Estimated by a model fitted to DFT

formula & functional & remark & result \\
\hline
Ir(111) [Fm-3m] on an Y$_4$C$_5$(100) [Pbam] substrate & ML-estimated r2SCAN+rVV10 & - & work of interfacial separation 2.9 J/m^2 \\
NiS(11-20) [R3m] on a MoTe$_2$(0001) [P6$_3$/mmc] substrate & ML-estimated r2SCAN+rVV10 & this method failed a lab check: work of separation & work of interfacial separation 0.4 J/m^2 \\
CoGa$_3$(001) [P4$_2$/mnm] on a Pr(0001) [P6$_3$/mmc] substrate & ML-estimated r2SCAN+rVV10 & - & work of interfacial separation 2.9 J/m^2 \\
Ti$_2$AlN(0001) [P6$_3$/mmc] on an Ag$_3$Sn(100) [Pmmn] substrate & ML-estimated r2SCAN+rVV10 & - & work of interfacial separation 3.7 J/m^2 \\
V$_3$Si(100) [Pm-3n] on a ThOTe(001) [P4/nmm] substrate & ML-estimated r2SCAN+rVV10 & this method failed a lab check: work of separation & work of interfacial separation 1.2 J/m^2 \\
Pm-3m TiRu(100) on Pm-3m LaPd3(100) & ML-estimated r2SCAN+rVV10 & - & work of interfacial separation 5.2 J/m^2 \\
TbZn(100) [Pm-3m] on a CuAl$_2$(211) [I4/mcm] substrate & ML-estimated r2SCAN+rVV10 & - & work of interfacial separation 2.7 J/m^2 \\
NdZn(110) [Pm-3m] on a SmRh(110) [Pm-3m] substrate & ML-estimated r2SCAN+rVV10 & - & work of interfacial separation 2.3 J/m^2 \\
Im-3m Cr(110) on P63/mmc Mg(10-10) & ML-estimated r2SCAN+rVV10 & - & work of interfacial separation 2.4 J/m^2 \\
K$_3$OI(110) [Pm-3m] on a BaI$_2$(100) [Pnma] substrate & ML-estimated r2SCAN+rVV10 & - & work of interfacial separation 0.2 J/m^2 \\
R-3m LaCuO2(01-12) on R-3m KLaTe2(01-12) & ML-estimated r2SCAN+rVV10 & - & work of interfacial separation 0.5 J/m^2 \\
SrSb$_2$O$_6$(10-11) [P-31m] on an InSe(0001) [P6$_3$/mmc] substrate & ML-estimated r2SCAN+rVV10 & - & work of interfacial separation 0.3 J/m^2 \\
Sr(001)/MoO$_2$(010) stack & ML-estimated r2SCAN+rVV10 & this method has passed no lab check, and failed one on pairs that react & work of separation (WoS) 2.3 J/m^2 \\
LaBi(100) [Fm-3m] on a Pt$_2$Ge(10-11) [P-62m] substrate & ML-estimated r2SCAN+rVV10 & - & work of interfacial separation 2.1 J/m^2 \\
Fm-3m NbN(100) on P-3m1 BaMg2As2(10-11) & ML-estimated r2SCAN+rVV10 & this method failed a lab check: work of separation & work of interfacial separation 0.9 J/m^2 \\
Hf$_5$Te$_4$(110) [I4/m] on a Sr$_2$TiO$_4$(001) [I4/mmm] substrate & ML-estimated r2SCAN+rVV10 & this method failed a lab check: work of separation & work of interfacial separation 1.1 J/m^2 \\
RuTe$_2$(111) [Pa-3] on a CaMg$_2$Sb$_2$(0001) [P-3m1] substrate & ML-estimated r2SCAN+rVV10 & - & work of interfacial separation 1 J/m^2 \\
RbAu(100) [Pm-3m] on a RuSe$_2$(100) [Pa-3] substrate & ML-estimated r2SCAN+rVV10 & - & work of interfacial separation 0.9 J/m^2 \\
RbErO$_2$(0001) [R-3m] on an AgScSe$_2$(10-10) [P-3m1] substrate & ML-estimated r2SCAN+rVV10 & - & work of interfacial separation 0.3 J/m^2 \\
P4/mbm Nb3B2(110) on P63/mcm Y5Si3(10-10) & ML-estimated r2SCAN+rVV10 & - & work of interfacial separation 4.1 J/m^2 \\
NbAu$_2$(10-10) [P6/mmm] on a MnAl(001) [P4/mmm] substrate & ML-estimated r2SCAN+rVV10 & - & work of interfacial separation 4.4 J/m^2 \\
IrSi(011) [Pnma] on a TlBiS$_2$(0001) [R-3m] substrate & ML-estimated r2SCAN+rVV10 & this method failed a lab check: work of separation & work of interfacial separation 0.5 J/m^2 \\
Ti$_2$AlN(0001) [P6$_3$/mmc] on a WC(10-11) [P-6m2] substrate & ML-estimated r2SCAN+rVV10 & - & work of interfacial separation 5.1 J/m^2 \\
FeNi$_3$(100) [Pm-3m] on a CaHBr(001) [P4/nmm] substrate & ML-estimated r2SCAN+rVV10 & this method failed a lab check: work of separation & work of interfacial separation 0.3 J/m^2 \\